Neural-network predictions for known or invented materials (not calculations):

formula  symmetry  case  theory  remark  acceptor ionization energy (0/-1) [eV]
BaBi2O4  C2/m  K on Ba's site  ML-DD-RSH-CAM  further charges may be stable  1.16
Mg2TeSe  Cm  N on Te's site  ML-DFT-HSE06  further charges may be stable  0.44
monoclinic AlGa$_{3}$Sb$_{4}$  Cm, no. 8  Ga vacancy (V$_{\mathrm{Ga}}$)  ML-DFT-HSE06  further charges may be stable  0.02
orthorhombic zirconium molybdate phosphate  Pbcn, no. 60  O self-interstitial (O$_{\mathrm{i}}$)  ML-r2SCAN with HSE06 band edges  further charges may be stable  2.66
monoclinic Ag$_{2}$Ga$_{2}$SSe$_{3}$  C2, no. 5  F dopant on a S site (F$_{\mathrm{S}}$)  ML-r2SCAN with HSE06 band edges  further charges may be stable  1.33
monoclinic Ba$_{6}$P$_{3}$Sb  P2$_{1}$/m, no. 11  P self-interstitial (P$_{\mathrm{i}}$)  ML-r2SCAN with HSE06 band edges  further charges may be stable  0.61
rhombohedral AuFO  R$\bar{3}$, no. 148  C dopant on an O site (C$_{\mathrm{O}}$)  ML-r2SCAN with HSE06 band edges  further charges may be stable  2.72
cubic AgAsBa$_{2}$  Fm$\bar{3}$m, no. 225  Sn dopant on an As site (Sn$_{\mathrm{As}}$)  ML-DFT-HSE06  further charges may be stable  0.08